# Surrogate-model predictions

According to ML-r²SCAN+rVV10, a neutral S vacancy in CGe8Hf7O3S21 (space group P-1) (S-rich) has a formation energy of 2.1 eV. According to ML-DFT-r2SCAN, a-Al2O3 covered by GaSi (remark: a learned potential made the glass; this method failed a lab check) has an EWF of 4.0 eV. According to ML-DFT-r2SCAN, LiBC (space group P63/mmc) has a rigidity modulus of 143 GPa. At the ML-DFT-r2SCAN level, BaCu3Ti4O12 (space group Im-3) (remark: without LO-TO splitting) shows a highest-frequency Γ mode without LO–TO splitting of 709 1/cm.